Estimates from a network trained on simulations (not calculations)

Dy2Ni12As7 (P-6) by ML-r2SCAN → unscreened plasma frequency 2.0 eV
Cu3ZrBi2 (P-3m1) by ML-r2SCAN (remark: without LO-TO splitting) → maximum zone-center phonon frequency (no LO-TO splitting) 193 cm⁻¹